Properties predicted by machine learning for known or invented materials (not simulated directly):

(113)-oriented Hf2Zr4In3C3 surface (C2/c, monoclinic)
functional: ML-DFT (r2SCAN)
surface energy γ: 1.84 J m⁻²

Mg9Sc6Fe2Bi5N3 (P3m1, trigonal), Mg(i) migration, ion charge: 2, path: the easiest
functional: ML-r2SCAN on a learned potential's paths
diffusion barrier: 0.47 eV

CsIBr4 (C2/c, monoclinic)
functional: ML-r2SCAN+rVV10
electron band mass: 2.50 mₑ

Y3Ru2Co (P4/mmm, tetragonal)
functional: ML-DFT (r2SCAN)
bulk modulus K: 100 GPa